Estimates from a network trained on simulations (not calculations):

ML-r²SCAN+rVV10 run on non-crystalline Ge–Si–Te (11 at.% Ge, 21 at.% Si and 68 at.% Te) (remark: a learned potential made the glass) finished: formation energy = 0.04 eV/atom
ML-r²SCAN+rVV10 run on non-crystalline InAlSnOx (In:Al:Sn = 51:37:12) (remark: a learned potential made the glass) finished: formation energy = -2.28 eV/atom
ML-r²SCAN+rVV10 run on amorphous Mo71Ca29 oxide (remark: a learned potential made the glass) finished: formation energy = -2.58 eV/atom
ML-r²SCAN run on a-Co–Y–B (68 at.% Co, 3 at.% Y and 29 at.% B) (remark: a learned potential made the glass) finished: formation energy = -0.04 eV/atom